Surrogate-model predictions

Compound	Method	Remark	Work of separation [J/m²]
Pmmn Ag3Sn(100) on I-42d MgSiAs2(100)	ML-predicted r²SCAN+rVV10	this method failed a lab check: work of separation	1.1
P63/mmc Zr(10-11) on Fddd TiGe2(111)	ML-predicted r²SCAN+rVV10	-	3.47
ZrN(100)/Ni(111)	ML-predicted r²SCAN+rVV10	-	3.02
P63/mcm Ta5N6(0001) on Fm-3m Co2MnSi(111)	ML-predicted r²SCAN+rVV10	-	3.11
Zr2Se(100)/BeSe(110)	ML-predicted r²SCAN+rVV10	this method failed a lab check: work of separation	1.1
TiN(100)/FeNi3(110)	ML-predicted r²SCAN+rVV10	-	2.57
Fm-3m LiBr(100) on Ibam Na3AgO2(001)	ML-predicted r²SCAN+rVV10	-	0.38
Pt3Sn(111) on Mo2C(110) (ζ-Fe2N structure)	ML-predicted r²SCAN+rVV10	this method has passed no lab check, and failed one on pairs that react	3.75
Al(111)/LaMg(110)	ML-predicted r²SCAN+rVV10	-	2.06
Ru2Si(010)/Sr3SnO(110)	ML-predicted r²SCAN+rVV10	-	1.39
PbO(001)/Pb(001) interface	ML-predicted r²SCAN+rVV10	this method failed a lab check: a work of adhesion's change between two substrates	0.37
Ti3Al(10-10)/B13C2(01-15)	ML-predicted r²SCAN+rVV10	-	5.48